ML estimates for real and hypothetical materials (not calculations)

Calculations on SmRu4Al6 (space group I-42m, #121) with ML-r2SCAN yield a reflectance (450 nm) of 47.4 %.

With ML-r2SCAN, we obtain for Au2AsP2 (space group C2/m, #12) a reflectance (450 nm) of 46.7 %.

Calculations on Tb6Pt4Sn3 (space group I4/mcm, #140) with ML-r2SCAN yield a reflectance (450 nm) of 45.4 %.

Calculations on LaZn (space group P213) with ML-r2SCAN yield a reflectance (450 nm) of 64.9 %.

With ML-r2SCAN, we obtain for Y6Ir2Ga (space group Immm) a reflectance (450 nm) of 50.8 %.

With ML-r2SCAN, we obtain for La2Pt (space group I4/mcm, #140) a reflectance (450 nm) of 52.3 %.

Calculations on Mg3Sc3Al (space group R-3m, #166) with ML-r2SCAN yield a reflectance (450 nm) of 54.2 %.

Calculations on MgCo2TePd5Rh3 (space group P4/mmm, #123) with ML-r2SCAN yield a reflectance (450 nm) of 61.0 %.

With ML-r2SCAN, we obtain for Er2Ni2Sb (space group P4/mbm, #127) a reflectance (450 nm) of 49.8 %.

Calculations on NbW4Cr (space group P4/mmm, #123) with ML-r2SCAN yield a reflectance (450 nm) of 55.2 %.

With ML-r2SCAN, we obtain for KAg2P2 (space group I4/mmm, #139) a reflectance (450 nm) of 31.6 %.

With ML-r2SCAN+rVV10, we obtain for CaCuSe3 (space group P2_1, #4) a reflectance (450 nm) of 26.4 %.

With ML-r2SCAN, we obtain for Cr3Rh4Ge (space group P4/mmm, #123) a reflectance (450 nm) of 56.8 %.

Calculations on CaSe9Ni3 (space group C2/m, #12) with ML-r2SCAN yield a reflectance (450 nm) of 45.2 %.

With ML-r2SCAN, we obtain for CaAgSi2 (space group Pm, #6) a reflectance (450 nm) of 45.0 %.

With ML-r2SCAN, we obtain for Co5Re3Ge8 (space group Pc) a reflectance (450 nm) of 43.3 %.